Estimated by a model fitted to DFT

We ran estimated r²SCAN+rVV10 on Ni$_{3}$Se$_{2}$(10$\bar{1}$1) [R32] with a PrB$_{6}$(111) [Pm$\bar{3}$m] overlayer and found that its ideal work of separation (W$_{sep}$) is 1.21 J m-2.
We ran estimated r²SCAN+rVV10 on LiI(111) [Fm$\bar{3}$m] with a Mg(0001) [P6$_{3}$/mmc] overlayer (remark: this method failed a lab check: work of separation) and found that its ideal work of separation (W$_{sep}$) is 0.24 J m-2.
We ran estimated r²SCAN+rVV10 on Hf$_{3}$AlN(001) [Cmcm] with a Fe(110) [Im$\bar{3}$m] overlayer and found that its ideal work of separation (W$_{sep}$) is 3.93 J m-2.
We ran estimated r²SCAN+rVV10 on Na$_{4}$OI$_{2}$(001) [I4/mmm] with a Gd$_{3}$NbO$_{7}$(010) [Cmcm] overlayer and found that its ideal work of separation (W$_{sep}$) is 0.31 J m-2.